Values estimated by a neural network:

ML-r2SCAN run on YPt2GeNi (P4/nmm, no. 129) finished: mean imaginary dielectric constant ε₂ due to interband transitions at wavelengths of 800 to 2500 nm = 37.9
ML-r2SCAN run on La4GaAsS2 (P2/m, no. 10) finished: mean imaginary dielectric constant ε₂ due to interband transitions at wavelengths of 800 to 2500 nm = 20.5